Q: What does ML-r2SCAN meta-GGA give for monoclinic SrTi₄O₉ (C2/m, No. 12)?
A: The bulk modulus B is 141 GPa.

Q: What does ML-r2SCAN+U give for Bi2FeO5 (P21)?
A: The bulk modulus B is 90 GPa.

Q: What does ML-HSE06 hybrid DFT give for Hf2Mn9Al3Bi8Mo3As12 (C2/m)?
A: The predicted band gap is 0.00 eV.

Task: estimate the ML-r2SCAN meta-GGA result for monoclinic KTh₂(AsO₄)₃ (C2/c, No. 15).
Answer: ion-clamped dielectric constant (r²SCAN) 3.40

Task: estimate the ML-r2SCAN meta-GGA result for the (001) tetragonal LaRu₂Ge₂ surface (I4/mmm, No. 139).
Answer: work function Φ 2.15 eV

Q: What does ML-r2SCAN meta-GGA give for the (0001) rhombohedral Hf₃Zr₂V₂₀Mo₅ surface (R3m, No. 160)?
A: The work function Φ is 3.52 eV.

Task: estimate the ML-r2SCAN+rVV10 result for melt-quenched amorphous Si-K-P-Mg-O (cation ratio Si:K:P:Mg = 48:31:16:5) (remark: a learned potential made the glass).
Answer: modulus of elasticity 36.7 GPa

Task: estimate the ML-r2SCAN meta-GGA result for monoclinic Rb₆Y₃Sb₃Te₈S₄ (C2, No. 5).
Answer: predicted band gap 1.41 eV